Compound  Symmetry  System  Functional  Remark  Result
barium tin oxide BaSn3O4  P-62c  Ni interstitial  an ML model of the study of a defect (r²SCAN, against HSE06's band edges)  further charges may be stable  energy of formation of the defect with the Fermi energy at the gap centre, in the growth limit that favours it 1.93 eV
Au-Bi compound AuBi  P63/mmc  (10-10) facet  ML-r²SCAN  -  H adsorption energy (r2SCAN) 0.22 eV